Surrogate-model predictions

formula & method & remark & result \\
\hline
Pm-3m TiRe(110) on Im-3m Mo(110) & ML-estimated r²SCAN+rVV10 & - & interface separation energy 6.81 J m⁻² \\
P6/mmm AlB2(10-11)/P6/mmm LaCu2(10-11) stack & ML-estimated r²SCAN+rVV10 & - & interface separation energy 2.37 J m⁻² \\
P-3m1 TiTe2(0001)/Pnma HfSi(001) stack & ML-estimated r²SCAN+rVV10 & - & interface separation energy 1.23 J m⁻² \\
Pnna BiNbO4(100)/R-3 CaPdF6(01-12) stack & ML-estimated r²SCAN+rVV10 & - & interface separation energy 0.65 J m⁻² \\
Fd-3m HfW2(111)/R-3m CdCl2(0001) stack & ML-estimated r²SCAN+rVV10 & this method failed a lab check: work of separation & interface separation energy 1.08 J m⁻² \\
Pb(001) bonded to SnO2(100) & ML-estimated r²SCAN+rVV10 & this method failed a lab check: a work of adhesion's change between two substrates & work of interfacial separation per unit area 0.69 J m⁻² \\
I41/amd YSi2(103) on Cmcm NiB(111) & ML-estimated r²SCAN+rVV10 & - & interface separation energy 2.18 J m⁻² \\
Im-3m Cs(100)/C2/c Li3TaO4(001) stack & ML-estimated r²SCAN+rVV10 & this method failed a lab check: work of separation & interface separation energy 0.53 J m⁻² \\
P-6m2 WC(10-11) on F-43m CdTe(110) & ML-estimated r²SCAN+rVV10 & this method failed a lab check: work of separation & interface separation energy 1.51 J m⁻² \\
Fm-3m Th(110)/Pm-3m BaZrO3(110) stack & ML-estimated r²SCAN+rVV10 & this method failed a lab check: work of separation & interface separation energy 1.59 J m⁻² \\
P4/mbm YB4(001)/P63mc CdS(11-20) stack & ML-estimated r²SCAN+rVV10 & this method failed a lab check: work of separation & interface separation energy 2.14 J m⁻² \\
I4/mmm BaO2(001) on F-43m TiPtGe(100) & ML-estimated r²SCAN+rVV10 & - & interface separation energy 0.86 J m⁻² \\
I4/mmm WSi2(110)/Pm-3m TiTc(111) stack & ML-estimated r²SCAN+rVV10 & - & interface separation energy 5.82 J m⁻² \\
Fm-3m LaBi(100)/I4/mmm Ba2ZnN2(001) stack & ML-estimated r²SCAN+rVV10 & this method failed a lab check: work of separation & interface separation energy 0.65 J m⁻² \\
I41/amd WB(001) on Pa-3 PdSb2(100) & ML-estimated r²SCAN+rVV10 & - & interface separation energy 1.98 J m⁻² \\
Pbam Ca2SnO4(101)/P-4m2 HgCdTe2(112) [zincblende (110)] stack & ML-estimated r²SCAN+rVV10 & - & interface separation energy 0.61 J m⁻² \\